Estimates only: a machine-learned model predicted what each named method would give, and no value below is a calculation or measurement. Some random noise has been added.

For reference, the ML-r2SCAN+rVV10 relaxed film-substrate work of separation for the Ta (110)/Ti-terminated Mn5Si3-structured Ti5Si3 (0001) interface after the addition of carbon at an areal density of 11.2 nm^-2 (remark: this method has passed no lab check, and failed one on pairs that react) is about 4.3 J/m².
Here the binding energy (positive if they attract) (between neutral defects) for P on N's site next to interstitial Zn in wurtzite AlN (P63mc) is given by ML-HSE06 as about 1.6 eV.
The ML-HSE06 pairing energy (neutral pair from neutral constituents, > 0 is attractive) for Ta in an interstitial position neighboring Pt in an interstitial position in diamond cubic silicon is about 0.7 eV.
The value we adopt for the ML-r2SCAN interfacial work of separation of TiN (001) bonded to anti-CdI2-structured Ta2C (01-11) with sulfur at 0.12 monolayer coverage in between (remark: not checked against measurements) is 0.4 J/m².
Evaluating the association energy (neutral defects, positive means attraction) for the La-Ta pair (LaSi–TaSi) in diamond cubic Si with ML-HSE06 gives 3.6 eV.
With ML-r2SCAN, the segregation energy (final minus initial energy as the dopant leaves the semiconductor interior for the best interface site) for interstitial scandium at the Si (111) face beneath a layer of Y3Ge5 (remark: an idealized interface) is -0.4 eV.
Evaluating the sequential binding energy (energy with which the preformed neutral cluster holds one further neutral interstitial) for interstitial palladium trapped by a vacant site bordered by one In in substitutional positions in diamond cubic silicon with ML-HSE06 gives about 3.5 eV.
Estimated pairing energy for neutral pair from neutral constituents (energy cost of separating the pair) for Ga on Si's site next to interstitial Ru in zinc-blende SiGe (F-43m, an ordered alloy) (ML-HSE06): 1.29 eV.
Our ML-r2SCAN+rVV10 estimate of the relaxed interfacial work of separation for the Cr (110)/B-type pentoxide-structured Ta2O5 (111) interface after the addition of chlorine at an areal density of 8.0 nm^-2 (remark: this method failed a lab check: a work of adhesion's change between two substrates) is 0.4 J/m².
Note that the ML-r2SCAN relaxed work of adhesion for the CuAu (101)-on-cuprite-structured Cu2O (111) interface carrying an amount of fluorine equivalent to 2/3 ML (remark: not checked against measurements) is 0.9 J/m².
In the case of interstitial Ru adjacent to interstitial Cr in rutile O2Sn (P42/mnm), the complex binding energy (positive = bound) for neutral pair from neutral constituents from ML-HSE06 is about 0.39 eV.
If ML-HSE06 is used for a cluster of two Ge and one Bi substituted next to a vacancy in diamond cubic Si, the resulting total binding energy (fully separated minus clustered, neutral charge states throughout) is 3.1 eV.
The ML-HSE06 interstitial binding energy (relative to the existing neutral cluster and a distant neutral interstitial, positive if bound) for a vacancy with one Be on neighbouring lattice sites in germanium with one niobium atom in an interstitial position attached is 2.96 eV.
For one ruthenium atom in an interstitial position at the buried interface of Cr3Si-covered Si (100) (remark: an idealized interface), we find the ML-r2SCAN dopant segregation energy (positive if the dopant prefers the semiconductor interior to every interface site) to be -2.9 eV.
Next is an interstitial zinc atom at the Mo3Si (A15)/Ge (110) interface (remark: an idealized interface), where ML-r2SCAN puts the segregation energy (negative when the best interface site is more stable than a site inside the semiconductor) at -2.04 eV.
Method: ML-HSE06; property: association energy for neutral defects (positive if bound); structure: interstitial Li next to interstitial Na in diamond cubic Si (Fd-3m); value: 0.96 eV.
